Estimates, from a fitted model

Columns: ML-estimated minimum direct gap [eV]; ML-estimated band gap [electron-volts]; ML-estimated Debye temperature [kelvins]; ML-estimated shear modulus [GPa]; ML-estimated bulk modulus [GPa]
Ba₃Y₃Fe₂Ag₃Se₁₁ | 1.29 1.14 214 23.5 47.3
ZnCu₂GeO₄ | 1.64 1.80 333 28.7 100
LiCuSb₂S₄ (Cmc2₁, No. 36) | 1.58 1.42 263 19.9 37.8
In₀.₀₂Sn₀.₉₈S | 1.28 1.09 220 20.7 33.8
Ti2Mo3Ru3Se16 | 0.68 0.67 228 28.1 51
K₂Hg₃Se₄ | 1.70 1.86 137 11.3 24.0
KCuB₂ | 2.23 2.02 349 25.2 38.4
TmTlS₂ | 3.01 1.99 210 27.9 50.1
Cs₂NaBiBr₁.₄₄I₄.₅₆ | 2.64 1.99 115 7.1 12.8
La(AlSe₂)₃ | 2.76 2.63 244 22.2 42.7
AlTe | 2.36 2.08 199 15.0 27.9
TbV5O14 | 3.05 2.25 389 29.5 68
Ge₀.₂Sn₀.₈S | 1.37 1.28 223 19.6 34.8
Zn3Cd4Ga6Se4S12 | 2.93 2.95 261 23.8 51
Ga₀.₇₅Fe₁.₂₅O₃ | 2.63 2.12 586 75 190
MnNiS₃ | 1.17 0.56 360 41.3 72
PbSe6O10 | 4.13 3.71 228 16.7 33.8
GeS₀.₈₃Se₀.₁₇ | 1.51 1.46 263 22.5 37.8
Cl₆Hg₄S | 3.78 3.35 121 8.3 20.8
CsSiSe3 | 2.56 2.34 130 6.2 12.7
SiAl₄Ge₄ | 1.12 1.04 375 41.4 73
B3In2S2 | 1.90 1.43 319 36.9 63
Ni₀.₇₈Cr₀.₂₂WO₄ (P2/c, No. 13) | 2.77 2.75 439 74 172
HfIrBi | 0.63 0.61 231 65 161
Ge0.9Sn0.1S | 1.54 1.51 259 20.1 34.1
Hg₃Te₂Cl₁.₇O₀.₃ | 2.16 2.07 116 10.2 29.8
CaMnCu3Sn5O15 | 2.63 2.22 529 89 196
Mg₂Os₂O₇ | 0.34 0.16 540 86 179
Tm₄Ag₆Ge₃O₁₅ | 3.25 2.86 281 33.1 107
Mn₀.₁Pd₀.₉S | 0.85 0.77 262 29.9 112
Ni(SiP)₃ | 1.30 1.14 558 66 103
Al0.1In0.9N | 1.60 1.30 407 62 137